Neural-network predictions (not simulated directly)

RuAl(110) on a Mo2N(100) substrate by ML-r2SCAN+rVV10 (remark: this method failed a lab check) => interfacial cleavage energy 3.9 J m⁻²
non-crystalline Se0.7Al0.27Sb0.03 by ML-r2SCAN+rVV10 (remark: a learned potential made the glass) => ΔE_form -0.6 eV per atom
(101)-oriented BaAu4In4 surface [P42/nmc] by an ML model of the study of adsorption in HSE06+D4 (starting from r2SCAN+rVV10's structures) => H adsorption energy (HSE06+D4) -0.1 eV
Ta4Mo3PtC6 [P-6m2], (20-21) surface by ML-BEEF-vdW, on RPBE's structures => BEEF-vdW-computed energy of adsorption for CO -1.8 eV
ML InSe contacted by TiN(110) by ML-r2SCAN+rVV10 => unrelaxed W_sep 2.4 J m⁻²
Lu2GeTe [P63/mmc] by ML-r2SCAN => Drude plasma frequency 1.9 eV
junction between β-(Al0.625Ga0.375)2O3 and β-AlLuO3, coherently strained to (001)-oriented β-Ga2O3 by an ML model of a dielectric-dependent hybrid + spin-orbit coupling (remark: this method failed a lab check) => band offset VBM(β-Al1.25Ga0.75O3) − VBM(β-AlLuO3) -0.3 eV
junction between β-Al0.25In0.5Ga1.25O3 and β-Al1.25In0.25Ga0.5O3, coherently strained to (−201)-oriented β-Al0.5In0.25Ga1.25O3 by an ML model of a dielectric-dependent hybrid + spin-orbit coupling (remark: this method failed a lab check) => band offset CBM(β-Al1.25In0.25Ga0.5O3) − CBM(β-Al0.25In0.5Ga1.25O3) 0.7 eV
Y2CuAu3 [Imm2] by ML-r2SCAN => Drude plasma frequency 4.7 eV
Li2HCl [R-3m] by ML-r2SCAN+rVV10 => hole effective mass 1.3 m0
Ba14Sn3P12 [R3] by ML-HSE06 => predicted bandgap 1.5 eV
non-crystalline Si0.55Se0.37As0.08 by ML-r2SCAN+rVV10 (remark: a learned potential made the glass) => ΔE_form -0.1 eV per atom
Nb3Ge on AlGaN2(0001) by ML-r2SCAN with HSE06 band edges (remark: this method failed a lab check) => n-type SBH 1.3 eV
YNi3 [Pbcm] by ML-r2SCAN => predicted bandgap 0.0 eV
junction between InAlP (In fraction 0.8125) and Zn0.3125Cd0.1875Mg0.5S0.4375Se0.5625, coherently strained to (001)-oriented InP by ML-HSE06 + spin-orbit coupling (remark: this method failed a lab check) => band offset VBM(In0.8125Al0.1875P) − VBM(Zn0.3125Cd0.1875Mg0.5S0.4375Se0.5625) 0.9 eV
Ni3Co4ZrO12 [Im-3] by ML-r2SCAN+U => predicted bandgap 0.2 eV
Ag2Ga2Bi [I4/mmm], neutral Ga vacancy, Ga-rich chemical potentials by ML-r2SCAN => formation enthalpy 0.2 eV
Ba3PtSn [Pnma] by ML-r2SCAN => B0 26 GPa
amorphous SiO2/HfO2 with a mixed-oxide dipole layer (75% Sc, 25% Ba) by ML-r2SCAN (remark: a learned potential made the glass; this method failed a lab check; the HfO2 is largely crystalline) => shift in threshold voltage -0.56 V
GaCrS3 [P31c], Cr vacancy by ML-HSE06 (remark: further charges may be stable) => ε(0/-1) − Ev 0.8 eV
Sr4As2O(001) (I4/mmm)/RbLuSe2(10-14) (R-3m) junction by ML-r2SCAN+rVV10 with HSE06 band edges => band offset VBM(Sr4As2O) − VBM(RbLuSe2) 0.9 eV
Al2V3CrO12 [P-1] by ML-r2SCAN+U => B0 151 GPa
non-crystalline lanthanum silicon zirconium oxynitride (La0.67Si0.19Zr0.14O0.748N0.612) by ML-r2SCAN+rVV10 (remark: a learned potential made the glass) => ρ 5.7 g/cm^3
MoNi12Zn3 [P4/mmm], Mo migration by the vacancy mechanism, path: the easiest by ML-r2SCAN on a learned potential's paths => migration energy barrier 2.2 eV